Machine-learning estimates for known or invented materials

compound  functional  remark  estimated optical band gap (Tauc) [eV]
amorphous Ge3Te93Sb4  ML-r2SCAN with HSE06's shift  a learned potential made the glass; this method failed a lab check  0.46
amorphous Si0.88W0.12O0.369N1.168  ML-r2SCAN with HSE06's shift  a learned potential made the glass; this method failed a lab check  3.61
amorphous 93ZnO–7La2O3 (mol%)  ML-r2SCAN with HSE06's shift  a learned potential made the glass; this method failed a lab check  2.59
amorphous 74.6HfO2–17.3MgO–5.4Y2O3–2.7Al2O3 (mol%)  ML-r2SCAN with HSE06's shift  a learned potential made the glass; this method failed a lab check  5.56
amorphous Ge23As13Se59S5  ML-r2SCAN with HSE06's shift  a learned potential made the glass; this method failed a lab check  1.71
amorphous Si0.6Al0.4O0.619N0.788  ML-r2SCAN with HSE06's shift  a learned potential made the glass; this method failed a lab check  4.99
amorphous Hf69Ca12Zr11Al8 oxynitride with 28% N  ML-r2SCAN with HSE06's shift  a learned potential made the glass; this method failed a lab check  3.71
amorphous Si41Ge22S37  ML-r2SCAN with HSE06's shift  a learned potential made the glass; this method failed a lab check  1.35